Machine-learning estimates, not calculations

With ML-HSE06, we obtain for Br in place of one O atom next to substitutional P on the O sublattice in ferroelectric orthorhombic HfO2 a pair binding energy for a Fermi level at mid-gap of 0.52 eV. With estimated HSE06, we obtain for W on Ga's site next to Zn on Ga's site in wurtzite GaN (space group P63mc) a charge-neutral pair binding energy of 3.16 eV. With surrogate HSE06, we obtain for Ca on Si's site next to Te on Si's site in 4H-SiC a binding energy with the Fermi level at mid-gap of 1.74 eV.